Values estimated by a neural network for possibly hypothetical materials (not first-principles results)

According to ML-r²SCAN+rVV10 with HSE06 band edges, the hexagonal LaGa<sub>2</sub>(0001)/rhombohedral CdCN<sub>2</sub>(01-12) interface (remark: this method failed a lab check) has an n-SBH of 1.30 eV.
At the ML-r²SCAN level, the (11-2) surface of La<sub>4</sub>Cu<sub>2</sub>In<sub>5</sub> in P2/m, #10 shows a surface formation energy of 0.83 J m-2.
At the ML-r²SCAN level, Hf<sub>2</sub>VN<sub>2</sub> in P4/mbm, #127 shows a formation enthalpy of -1.50 eV/atom.
At the ML-HSE level, Ra<sub>6</sub>NdSc<sub>7</sub>O<sub>18</sub> in R3m, #160 shows a formation enthalpy of -3.26 eV/atom.